Machine-learning estimates, not calculations

compound & symmetry & case & functional & result \\
\hline
wurtzite aluminium nitride & - & Mg at the Al position paired with Mn at an interstitial site & ML-HSE06 hybrid DFT & E$_b$ ((Mg$_\text{Al}$–Mn$_\text{i}$)′ formed from Mg$_\text{Al}$′ + Mn$_\text{i}^{×}$, positive if bound) 0.31 eV \\
zinc-blende Si$_{0.5}$Ge$_{0.5}$ & - & Sn at the Si position paired with K at an interstitial site, chemically ordered alloy & surrogate HSE06 hybrid DFT & E$_b$ ((Sn$_\text{Si}$–K$_\text{i}$)$^{•}$ formed from Sn$_\text{Si}^{×}$ + K$_\text{i}^{•}$, positive if bound) 0.11 eV \\
alpha-aluminium oxide & R$\bar{3}$c, rhombohedral & Ni at the Al position paired with Mn at an interstitial site & ML-HSE06 hybrid DFT & E$_b$ (neutral pair from neutral constituents, positive if bound) 4.67 eV \\
4H-carborundum & - & Ag at the C position paired with Fe at the Si position & ML-estimated HSE06 hybrid DFT & E$_b$ ((Ag$_\text{C}$–Fe$_\text{Si}$)′′′ formed from Ag$_\text{C}$′′ + Fe$_\text{Si}$′, positive if bound) 0.45 eV \\
c-indium sesquioxide & - & Ca at the In position paired with Sn at the In position & ML-estimated HSE06 hybrid DFT & E$_b$ (E$_F$ at midgap, positive if bound) 0.47 eV \\
ferroelectric orthorhombic hafnium dioxide & - & Ca at the Hf position paired with Zr at the Hf position & estimated HSE06 hybrid DFT & E$_b$ ((Ca$_\text{Hf}$–Zr$_\text{Hf}$)′′ formed from Ca$_\text{Hf}$′′ + Zr$_\text{Hf}^{×}$, positive if bound) 0.04 eV \\
diamond (carbon) & - & Cl at an interstitial site paired with H at an interstitial site & surrogate HSE06 hybrid DFT & E$_b$ ((Cl$_\text{i}$–H$_\text{i}$)$^{••}$ formed from Cl$_\text{i}^{•}$ + H$_\text{i}^{•}$, positive if bound) 0.06 eV \\
hafnon (hafnium(IV) silicate) & - & Al at the Si position paired with Mg at the Si position & surrogate HSE06 hybrid DFT & E$_b$ (E$_F$ at the VBM, positive if bound) 0.41 eV \\
beta-Ga2O3 & C2/m & Mg on Ga's site next to interstitial Co & ML-HSE06 hybrid DFT & E$_b$ (neutral pair from neutral constituents, positive if bound) 4.01 eV \\
hexagonal lanthanum(III) oxide & P$\bar{3}$m1, trigonal & Mo at the La position paired with vanadium at an interstitial site & ML-estimated HSE06 hybrid DFT & E$_b$ (neutral pair from neutral constituents, positive if bound) 1.54 eV \\
cubic gallium monoarsenide & - & Zn at the Ga position paired with F at an interstitial site & ML-estimated HSE06 hybrid DFT & E$_b$ (E$_F$ at the CBM, positive if bound) -0.35 eV \\
zinc-blende cadmium(II) telluride & - & As at the Te position paired with I at the Te position & ML-predicted HSE06 hybrid DFT & E$_b$ ((As$_\text{Te}$–I$_\text{Te}$)$^{••}$ formed from As$_\text{Te}^{•}$ + I$_\text{Te}^{•}$, positive if bound) -0.01 eV \\
cubic gallium monophosphide & - & Co at an interstitial site paired with interstitial Ga & estimated HSE06 hybrid DFT & E$_b$ ((Co$_\text{i}$–Ga$_\text{i}$)$^{×}$ formed from Co$_\text{i}$′ + Ga$_\text{i}^{•}$, positive if bound) 1.08 eV \\
elemental silicon-I & - & Pt substitutional paired with interstitial Si & ML-predicted HSE06 hybrid DFT & E$_b$ ((Pt$_\text{Si}$–Si$_\text{i}$)$^{×}$ formed from Pt$_\text{Si}^{×}$ + Si$_\text{i}^{×}$, positive if bound) 2.51 eV \\
wurtzite ZnO & P63mc & In on Zn's site next to interstitial Zn & ML-predicted HSE06 hybrid DFT & E$_b$ ((In$_\text{Zn}$–Zn$_\text{i}$)$^{•}$ formed from In$_\text{Zn}^{•}$ + Zn$_\text{i}^{••}$ + 2 e⁻, positive if bound) -0.5 eV \\
indium gallium zinc oxide & P2/m, monoclinic & B at the In position paired with Li at the Ga position, chemically ordered alloy & surrogate HSE06 hybrid DFT & E$_b$ ((B$_\text{In}$–Li$_\text{Ga}$)$^{••}$ formed from B$_\text{In}^{•}$ + Li$_\text{Ga}^{•}$, positive if bound) 0.79 eV \\